Machine-learning estimates, not calculations

According to estimated r2SCAN+rVV10, PbTe(100) on top of Ag₂SiO₃(001) has a work of separation (WoS) of 1.11 J/m².

According to estimated r2SCAN+rVV10, Pb(110) on top of ScNbO₄(010) (remark: this method failed a lab check: work of separation) has a work of separation (WoS) of 0.41 J/m².

According to estimated r2SCAN+rVV10, La(001) on PdCoO2(01−11) (delafossite structure) (remark: this method has passed no lab check, and failed one on pairs that react) has an interfacial cleavage energy of 3.9 J/m².

According to estimated r2SCAN+rVV10, HgPo(100) on top of Hf₃AlN(010) has a work of separation (WoS) of 2.97 J/m².

According to estimated r2SCAN+rVV10, TiIr₃(110) on top of YPt₂(110) has a work of separation (WoS) of 4.68 J/m².

At the estimated r2SCAN+rVV10 level, Fm-3m HoTe(100) on F-43m InP(110) (remark: this method failed a lab check: work of separation) shows a work of separation (WoS) of 0.86 J/m².

At the estimated r2SCAN+rVV10 level, Ti₅Te₄(100) on top of Sr₂GeSe₄(100) (remark: this method failed a lab check: work of separation) shows a work of separation (WoS) of 0.55 J/m².

At the estimated r2SCAN+rVV10 level, Nb₃Sn(110) on top of MgTiO₃(101̄4) (remark: this method failed a lab check: work of separation) shows a work of separation (WoS) of 2.16 J/m².

According to estimated r2SCAN+rVV10, FePt(101) on top of K₂S(111) (remark: this method failed a lab check: work of separation) has a work of separation (WoS) of 0.45 J/m².

At the estimated r2SCAN+rVV10 level, Fe(110) on top of InAs(110) (remark: this method failed a lab check: work of separation) shows a work of separation (WoS) of 2.12 J/m².

At the estimated r2SCAN+rVV10 level, As(0001) on top of TaTe₂(201̄) shows a work of separation (WoS) of 0.36 J/m².

According to estimated r2SCAN+rVV10, ScS(100) on top of Nb₅Ge₃(211) has a work of separation (WoS) of 1.55 J/m².

At the estimated r2SCAN+rVV10 level, TaC(100) on top of In₂O₃(100) (remark: this method failed a lab check: work of separation) shows a work of separation (WoS) of 1.54 J/m².

At the estimated r2SCAN+rVV10 level, Cmcm TiSi2(010) on I4/mmm NbGa3(112) shows a work of separation (WoS) of 3.03 J/m².

According to estimated r2SCAN+rVV10, Mo₂N(100) on top of Ag(111) has a work of separation (WoS) of 2.23 J/m².

At the estimated r2SCAN+rVV10 level, Pt₂Si(112) on top of cubic PbTiO₃(110) (remark: this method failed a lab check: work of separation) shows a work of separation (WoS) of 1.54 J/m².

At the estimated r2SCAN+rVV10 level, Ir₃Si(110) on top of ZrTe₃(001) shows a work of separation (WoS) of 2.04 J/m².

According to estimated r2SCAN+rVV10, Rh₂P(100) on top of ZrB₁₂(100) has a work of separation (WoS) of 4.92 J/m².

According to estimated r2SCAN+rVV10, the wurtzite-structured ZnO(101̄0)/Zr(0001) interface (remark: this method failed a lab check: a work of adhesion's change between two substrates) has an interfacial cleavage energy of 2.81 J/m².

According to estimated r2SCAN+rVV10, P63/mmc La(0001) on I41md NbP(101) has a work of separation (WoS) of 3.39 J/m².

At the estimated r2SCAN+rVV10 level, ThSe(100) on top of LaYO₃(001) (remark: this method failed a lab check: work of separation) shows a work of separation (WoS) of 1.18 J/m².

At the estimated r2SCAN+rVV10 level, SrRuO₃(010) on top of MgAs₄(100) (remark: this method failed a lab check: work of separation) shows a work of separation (WoS) of 1.45 J/m².

At the estimated r2SCAN+rVV10 level, CaO(100) on top of hexagonal CdSe(101̄0) shows a work of separation (WoS) of 0.56 J/m².

At the estimated r2SCAN+rVV10 level, the zircon-structured ZrSiO₄(101)/Na(110) interface (remark: this method failed a lab check: a work of adhesion's change between two substrates) shows an interfacial cleavage energy of 1.04 J/m².